Approximate values from a learned model (not first-principles results):

When tetragonal Sb2Au4C3Se3 [P4/nmm] is calculated with ML-r2SCAN+rVV10, the bulk modulus is 56 GPa. When orthorhombic CoSiTe [Pca2_1] is calculated with ML-DFT (r2SCAN), the bulk modulus is 122 GPa. When hexagonal ordered Sn0.5Si1.5S3 [P6_3/mcm] is calculated with ML-DFT (r2SCAN), the bulk modulus is 20.7 GPa. When orthorhombic Sr3Zn2NiSi [Imm2] is calculated with ML-DFT (r2SCAN), the bulk modulus is 37.5 GPa. When monoclinic CdGd2RhO6 [P2_1/c] is calculated with ML-DFT (r2SCAN), the bulk modulus is 164 GPa. When monoclinic Mn3MgO [Cm] is calculated with ML-DFT (r2SCAN), the bulk modulus is 80 GPa. We ran ML-DFT (r2SCAN) on cubic La3InAl [I4_132] and found that its bulk modulus is 41.3 GPa. We ran ML-DFT (r2SCAN) on monoclinic La8SnIrPd [C2/m] and found that its bulk modulus is 37.2 GPa. We ran ML-DFT (r2SCAN) on Y5ScV6Sb5S [Ima2] and found that its bulk modulus is 85 GPa. We ran ML-DFT (r2SCAN) on tetragonal Ti2IrCs [P4/mmm] and found that its bulk modulus is 33.6 GPa. When trigonal LiVCdBr6 [P-31m] is calculated with ML-r2SCAN+U, the bulk modulus is 17.8 GPa. We ran ML-r2SCAN+rVV10 on Sc2Zn2O [Fd-3m] and found that its bulk modulus is 109 GPa. When tetragonal Hf4NiSi [P4/mcc] is calculated with ML-DFT (r2SCAN), the bulk modulus is 142 GPa. When monoclinic La2Ni [C2/m] is calculated with ML-DFT (r2SCAN), the bulk modulus is 32.2 GPa. We ran ML-DFT (r2SCAN) on trigonal YAg2GdO4 [P-3m1] and found that its bulk modulus is 114 GPa. We ran ML-r2SCAN+rVV10 on rhombohedral Sr3Bi2Te2Se4 [R-3m] and found that its bulk modulus is 34.9 GPa. We ran ML-DFT (r2SCAN) on tetragonal BaBi2Cr2O7 [I4/mmm] and found that its bulk modulus is 146 GPa. We ran ML-r2SCAN+rVV10 on monoclinic C10H8CdO2I2N2 [P2_1/c] and found that its bulk modulus is 13.8 GPa. When Ti6Zn9Sn5Pd13 [C2] is calculated with ML-DFT (r2SCAN), the bulk modulus is 137 GPa. When triclinic FeIrSn4C6O6F26 [P1] is calculated with ML-r2SCAN+rVV10, the bulk modulus is 15.1 GPa. We ran ML-r2SCAN+D4 on rhombohedral Rb2Pt(IO3)6 [R-3] and found that its bulk modulus is 30.5 GPa. We ran ML-r2SCAN+rVV10 on orthorhombic Ba2Ni2Te8P2Pt [C222] and found that its bulk modulus is 37.4 GPa. We ran ML-DFT (r2SCAN) on rhombohedral Ca2PdSn(SO4)6 [R3] and found that its bulk modulus is 36.7 GPa. We ran ML-r2SCAN+rVV10 on triclinic SbB2O3F3 [P1] and found that its bulk modulus is 34.7 GPa. We ran ML-DFT (PBEsol) on orthorhombic Sc10Ti3Co2C15 [Immm] and found that its bulk modulus is 191 GPa. We ran ML-DFT (r2SCAN) on orthorhombic CaPd3Si2 [Imma] and found that its bulk modulus is 131 GPa. When rhombohedral Th3Ti2Ni10H10 [R3m] is calculated with ML-DFT (r2SCAN), the bulk modulus is 151 GPa. When monoclinic In5Sn2Bi5 [C2/m] is calculated with ML-DFT (r2SCAN), the bulk modulus is 40.9 GPa. When rhombohedral As3Th8 [R-3m] is calculated with ML-DFT (r2SCAN), the bulk modulus is 76 GPa. We ran ML-DFT (r2SCAN) on orthorhombic Sc2Ni2Hg [Immm] and found that its bulk modulus is 112 GPa. We ran ML-DFT (r2SCAN) on CsRb3Mg2Pb2 [Pm] and found that its bulk modulus is 10.8 GPa. We ran ML-r2SCAN+rVV10 on tetragonal AcTm5Sn2Sb3 [P4/nbm] and found that its bulk modulus is 66 GPa.